{"compound": "YB12 on GaN(000-1)", "method": "ML-r²SCAN with HSE06 band edges", "remark": "this method failed a lab check", "electron barrier [eV]": -0.08}
{"compound": "PdBi2–6H-SiC(000-1) interface", "method": "ML-r²SCAN with HSE06 band edges", "remark": "this method failed a lab check", "electron barrier [eV]": 1.09}
{"compound": "Pt3Pb–ZnTe(001) interface", "method": "ML-r²SCAN with HSE06 band edges", "remark": "this method failed a lab check", "electron barrier [eV]": 1.26}
{"compound": "Er3Si5–4H-SiC(0001) interface", "method": "ML-r²SCAN with HSE06 band edges", "remark": "this method failed a lab check; 4f levels left out", "electron barrier [eV]": 1.29}
{"compound": "HfNi2Ga–Ga2AsP(001) interface", "method": "ML-r²SCAN with HSE06 band edges", "remark": "this method failed a lab check", "electron barrier [eV]": 0.95}
{"compound": "NiGe–N-terminated diamond(100) interface", "method": "ML-r²SCAN with HSE06 band edges", "remark": "this method failed a lab check", "electron barrier [eV]": 3.18}
{"compound": "TiB2 on α-Ga2O3(11-20)", "method": "ML-r²SCAN with HSE06 band edges", "remark": "this method failed a lab check", "electron barrier [eV]": 0.38}
{"compound": "TiZn3–c-BN(110) interface", "method": "ML-r²SCAN with HSE06 band edges", "remark": "this method failed a lab check", "electron barrier [eV]": 3.02}
{"compound": "TiNi3–GaP(100) interface", "method": "ML-r²SCAN with HSE06 band edges", "remark": "this method failed a lab check", "electron barrier [eV]": 1.15}
{"compound": "ScSe on diamond(001)", "method": "ML-r²SCAN with HSE06 band edges", "remark": "this method failed a lab check", "electron barrier [eV]": 4.39}
{"compound": "ScRh–BP(001) interface", "method": "ML-r²SCAN with HSE06 band edges", "remark": "this method failed a lab check", "electron barrier [eV]": 0.87}
{"compound": "TiSb2–ZnO(000-1) interface", "method": "ML-r²SCAN with HSE06 band edges", "remark": "this method failed a lab check", "electron barrier [eV]": 0.24}
{"compound": "ZrSi2–ZnO(0001) interface", "method": "ML-r²SCAN with HSE06 band edges", "remark": "this method failed a lab check", "electron barrier [eV]": -0.80}
{"compound": "VZn3 on GaP(001)", "method": "ML-r²SCAN with HSE06 band edges", "remark": "this method failed a lab check", "electron barrier [eV]": 1.21}
{"compound": "TiB–InAlP2(110) interface", "method": "ML-r²SCAN with HSE06 band edges", "remark": "this method failed a lab check", "electron barrier [eV]": 0.97}
{"compound": "ScSb–AlGaN2(0001) interface", "method": "ML-r²SCAN with HSE06 band edges", "remark": "this method failed a lab check", "electron barrier [eV]": 1.61}
{"compound": "Yb3Ge5–β-Ga2O3(100) interface", "method": "ML-r²SCAN with HSE06 band edges", "remark": "this method failed a lab check", "electron barrier [eV]": 0.15}
{"compound": "RhAs–β-Ga2O3(100) interface", "method": "ML-r²SCAN with HSE06 band edges", "remark": "this method failed a lab check", "electron barrier [eV]": 1.05}
{"compound": "PdSi on In2AsP(001)", "method": "ML-r²SCAN with HSE06 band edges", "remark": "this method failed a lab check", "electron barrier [eV]": 0.02}
{"compound": "Ni2Ge–InAlAs2(110) interface", "method": "ML-r²SCAN with HSE06 band edges", "remark": "this method failed a lab check", "electron barrier [eV]": 0.47}
{"compound": "YPd3–ZnS(110) interface", "method": "ML-r²SCAN with HSE06 band edges", "remark": "this method failed a lab check", "electron barrier [eV]": 1.28}
{"compound": "Hf2Pd–ZnO(0001) interface", "method": "ML-r²SCAN with HSE06 band edges", "remark": "this method failed a lab check", "electron barrier [eV]": -0.34}
{"compound": "YIn–Si(110) interface", "method": "ML-r²SCAN with HSE06 band edges", "remark": "this method failed a lab check", "electron barrier [eV]": 0.39}
{"compound": "VSi2–O-terminated diamond(111) interface", "method": "ML-r²SCAN with HSE06 band edges", "remark": "this method failed a lab check", "electron barrier [eV]": 2.79}